Surrogate-model predictions

compound; symmetry; case; theory; remark; result
Si; -; palladium-carbon pair (Pd_Si–C_i); ML-predicted DFT-HSE06; shallow levels aren't counted; trap level Et − Ev (0/−1) 0.75 eV
Ge; -; sulfur-copper pair (S_Ge–Cu_i); ML-DFT-HSE06; -; complex binding energy (positive = bound) for S_Ge[0] + Cu_i[+1] → (S_Ge–Cu_i)[+1] 0.79 eV
HfSiO4; I4_1/amd, #141; cobalt diffusing interstitially, zircon-type, +3 charge state; ML-DFT-r2SCAN; -; migration barrier 1.04 eV
Sc2O3; Ia-3, #206; tin diffusing interstitially, bixbyite, +4 charge state; surrogate DFT-HSE06; -; migration barrier 2.2 eV
sapphire (Al2O3); -; silver-beryllium pair (Ag_Al–Be_i); ML-estimated DFT-HSE06; shallow levels aren't counted; trap level Et − Ev (+2/+1) 0.39 eV
BN; F-43m; Se migration by the interstitial mechanism, zinc-blende, charge 0; surrogate DFT-r2SCAN; -; migration barrier 2.42 eV
SiC; F-43m, #216; Vac_Si-mediated H_Si diffusion, 3C, neutral; ML-estimated DFT-r2SCAN; -; migration barrier 4.47 eV
quartz (SiO2); P3_221, #154; calcium-vacancy pair (CaSi–VSi); ML-estimated DFT-HSE06; -; complex binding energy (positive = bound) for Ca_Si[+2] + Vac_Si[0] → (Ca_Si–Vac_Si)[+2] 4.36 eV
HfO2; Pca2_1, #29; palladium diffusing interstitially, polar orthorhombic, +4 charge state; surrogate DFT-r2SCAN; -; migration barrier 2.87 eV
monoclinic ZrO2; P21/c; La on Zr's site next to a vacancy of Zr; surrogate DFT-HSE06; -; complex binding energy (positive = bound) for neutral pair from neutral constituents 1.32 eV
Si2N2O; Cmc2_1, #36; carbon-lutetium pair (CSi–LuSi); ML-predicted DFT-HSE06; -; complex binding energy (positive = bound) for C_Si[−2] + Lu_Si[−1] → (C_Si–Lu_Si)[−3] -0.2 eV
diamond (C); -; silver-carbon pair (Ag_C–C_i); ML-DFT-HSE06; shallow levels aren't counted; trap depth Ec − Et (0/−1) 2.7 eV
GaN; -; scandium-iron pair (Sc_Ga–Fe_i); surrogate DFT-HSE06; shallow levels aren't counted; trap level Et − Ev (+1/0) 2.59 eV
wurtzite BeO; P63mc; N on O's site next to Zr on Be's site; ML-predicted DFT-HSE06; shallow levels aren't counted; trap level Et − Ev (−1/−2) 9.47 eV
molybdenite (MoS2); P6_3/mmc, #194; sodium-sodium pair (Na_i–Na_i); ML-predicted DFT-HSE06; -; complex binding energy (positive = bound) for Na_i[+1] + Na_i[+1] → (Na_i–Na_i)[+2] -0.37 eV
monoclinic Ga2O3; -; beryllium-tellurium pair (BeGa–TeO); ML-estimated DFT-HSE06; -; complex binding energy (positive = bound) for Be_Ga[−1] + Te_O[+2] → (Be_Ga–Te_O)[+1] 2 eV
zinc-blende SiGe; F-43m, #216; defect pair of a carbon atom occupying a silicon lattice site and vanadium at an interstitial site, ordered alloy; surrogate DFT-HSE06; -; complex binding energy (positive = bound) for C_Si[0] + vanadium_i[+2] → (C_Si–vanadium_i)[+2] 0.26 eV
BAs; F-43m; Mn migration by the vacancy mechanism, zinc-blende, on B's site, paired with a vacancy of B, charge +1; ML-predicted DFT-HSE06; -; migration barrier 3.95 eV
ZnTe; -; Vac_Te-mediated F_Te diffusion, +1 charge state; estimated DFT-r2SCAN; -; migration barrier 1.91 eV
AlN; -; hafnium-aluminum pair (Hf_Al–Al_i); ML-estimated DFT-HSE06; shallow levels aren't counted; trap level Et − Ev (0/−1) 5.21 eV
SnO2; P4_2/mnm, #136; silicon diffusing interstitially, rutile, neutral; surrogate DFT-HSE06; -; migration barrier 0.95 eV
α-SnO; P4/nmm; F on O's site next to Zn on Sn's site; estimated DFT-HSE06; shallow levels aren't counted; trap level Et − Ev (+1/0) 0.12 eV
ZnSe; -; Vac_Se-mediated C_Se diffusion, -2 charge state; surrogate DFT-r2SCAN; -; migration barrier 2.28 eV
WSe2; P6_3/mmc, #194; boron diffusing interstitially, bulk 2H, +1 charge state; estimated DFT-HSE06; -; migration barrier 1.12 eV
anatase (TiO2); -; molybdenum-copper pair (Mo_Ti–Cu_i); ML-DFT-HSE06; shallow levels aren't counted; trap level Et − Ev (+5/+4) 0.45 eV
zinc-blende ZnS; -; barium-rhenium pair (BaZn–ReZn); ML-estimated DFT-HSE06; -; complex binding energy (positive = bound) for EF at the CBM 0.1 eV
LaAlO3; R-3c; Cr migration by the interstitial mechanism, rhombohedral, charge 0; ML-predicted DFT-r2SCAN; -; migration barrier 1.57 eV
MgO; -; titanium-yttrium pair (TiMg–YMg); estimated DFT-HSE06; shallow levels aren't counted; trap depth Ec − Et (+1/0) 0.34 eV
ZrSiO4; I4_1/amd, #141; platinum diffusing interstitially, zircon-type, +4 charge state; ML-predicted DFT-r2SCAN; -; migration barrier 1.46 eV
zinc-blende GaP; F-43m; C on P's site next to Zn on Ga's site; estimated DFT-HSE06; -; complex binding energy (positive = bound) for C_P[−1] + Zn_Ga[−1] + 2 h⁺ → (C_P–Zn_Ga)[0] -0.17 eV
GaAs; -; chlorine-potassium pair (Cl_As–K_i); ML-DFT-HSE06; -; complex binding energy (positive = bound) for Cl_As[+2] + K_i[+1] → (Cl_As–K_i)[+3] -0.57 eV
La2O3; P-3m1, #164; tantalum diffusing interstitially, hexagonal, +5 charge state; ML-DFT-r2SCAN; -; migration barrier 1.97 eV